Estimates, from a fitted model

For each compound: ML-estimated band gap energy [electron volts]; ML-estimated thermal conductivity [W/m·K]
Rb₄Y₂CuSb₂Cl₁₈: 2.43 0.475
Hg₃Bi₂S₂Cl₇.₉₆Br₀.₀₄: 3.24 0.399
Na₃Zn(InO₂)₅: 3.28 3.55
Zn0.54Mn0.46Te: 2.10 3.34
SrSe₀.₁PdO₂.₉: 1.18 2.62
Cu6PS5F: 2.13 0.86
monoclinic CsBiAs₂S₆ (P2₁): 1.82 0.56
Sr₃Al₄B₂O₁₂: 6.58 2.69
Ti₀.₉₆Pb₀.₀₄SeO: 0.56 3.04
As₀.₃₉CSe₂S₀.₆₁: 2.31 1.83
orthorhombic SrLu₂NiO₅ (Immm): 2.47 2.66
Cs₆PS₅I: 3.08 0.434
Sn₀.₁₅Te₀.₂Pb₀.₈Se₀.₈₅: 0.19 0.68
Er₃Al₅S₁₂: 3.28 2.18
In₂Ir₀.₆Pt₀.₄N₂O₂: 1.31 7.4
PHo(SeO₄)₂: 5.30 1.75